Approximate values from a learned model (not calculations):

compound	space group	system	method	remark	result
orthorhombic Cs4OF2	Pbam, no. 55	-	ML-r²SCAN+rVV10	-	shear elastic modulus 8.7 GPa
orthorhombic CsCuF5(100) surface	Immm, no. 71	-	ML-r2SCAN	-	surface energy per unit area 0.21 J/m²
orthorhombic ScCu2Pd2	Immm, no. 71	-	ML-r2SCAN	-	shear elastic modulus 42.7 GPa
monoclinic C5H5NO3SZn	P21/c, no. 14	-	ML-r²SCAN+rVV10	-	conduction-band effective mass 6.3 mₑ
orthorhombic YCl2Br(021) surface	Cmcm, no. 63	-	ML-r²SCAN+rVV10	-	ionisation energy 7.78 eV
rhombohedral ordered Ba3Sn0.5Ge0.5S4(20-25) surface	R3m, no. 160	from the bulk band edges	ML-r²SCAN+rVV10	-	ionisation energy 3.59 eV
C4H2N3S2	P-1	(001) surface, from the bulk band edges	ML-HSE06	-	ionisation energy 5.92 eV
La(111) coating on SiO2(101) (α-cristobalite structure)	-	-	ML-r²SCAN+rVV10	this method failed a lab check	ideal work of separation 0.57 J/m²
Zr4Te5O	C2	-	ML-r²SCAN+rVV10	-	ω_p 1.75 eV
Y2AgSn	Amm2	Ag and Sn on each other's sites, charge: 0	ML-r2SCAN	-	formation energy of a close antisite pair 0.42 eV
orthorhombic MoNiSi(010) surface	Fdd2, no. 43	-	ML-r2SCAN	-	vacuum work function 4.60 eV
CH3Cs2OK	Pbca	-	ML-r²SCAN+rVV10	-	enthalpy of formation -0.69 eV/atom